Estimated by a model fitted to DFT

formula  functional  remark  result
V2C(111)/PtCoO2(01-12) interface  ML-predicted r²SCAN+rVV10  -  work per unit area to separate the interface into two free surfaces 3.78 J/m2
Pnma Co2Si(001) on Im-3m Nb(110)  ML-predicted r²SCAN+rVV10  -  work per unit area to separate the interface into two free surfaces 4.45 J/m2
BaMoO3(110)/Sm2O2Se(01-11) interface  ML-predicted r²SCAN+rVV10  this method failed a lab check: work of separation  work per unit area to separate the interface into two free surfaces 1.32 J/m2
TiO2(100) [P4_2/mnm]/GaP(111)B interface  ML-predicted r²SCAN+rVV10  -  work per unit area to separate the interface into two free surfaces 0.52 J/m2
R-3m CuRhO2(10-11) on P42/mnm MgF2(100)  ML-predicted r²SCAN+rVV10  -  work per unit area to separate the interface into two free surfaces 1.08 J/m2
Cu2CdSnS4(001)/K2Se3(010) interface  ML-predicted r²SCAN+rVV10  -  work per unit area to separate the interface into two free surfaces 0.54 J/m2
FeAl3Si2(001)/SrNb4O6(001) interface  ML-predicted r²SCAN+rVV10  -  work per unit area to separate the interface into two free surfaces 2.05 J/m2
Fd-3m YPt2(110) on Pm-3m PdCu3(110)  ML-predicted r²SCAN+rVV10  -  work per unit area to separate the interface into two free surfaces 3.91 J/m2
LaZn(110)/ZrS(001) interface  ML-predicted r²SCAN+rVV10  -  work per unit area to separate the interface into two free surfaces 1.26 J/m2
Fm-3m ZrN(100) on Pm-3m ScPt3(100)  ML-predicted r²SCAN+rVV10  -  work per unit area to separate the interface into two free surfaces 3.48 J/m2
Ta(110) on YSi(010) (CrB structure)  ML-predicted r²SCAN+rVV10  this method has passed no lab check, and failed one on pairs that react  reversible work per unit area to separate the interface into two free surfaces 2.45 J/m2
Fm-3m Al(100) on P4/nmm TmOI(001)  ML-predicted r²SCAN+rVV10  this method failed a lab check: work of separation  work per unit area to separate the interface into two free surfaces 0.3 J/m2
HfTe3(001)/HfN(100) interface  ML-predicted r²SCAN+rVV10  -  work per unit area to separate the interface into two free surfaces 1.42 J/m2
MoGe2(001)/CaGa2As2(11-20) interface  ML-predicted r²SCAN+rVV10  this method failed a lab check: work of separation  work per unit area to separate the interface into two free surfaces 1.7 J/m2
V2AlC(10-10)/SrCuAs(10-10) interface  ML-predicted r²SCAN+rVV10  this method failed a lab check: work of separation  work per unit area to separate the interface into two free surfaces 0.94 J/m2
Ti2InN(0001)/YB12(111) interface  ML-predicted r²SCAN+rVV10  -  work per unit area to separate the interface into two free surfaces 8.48 J/m2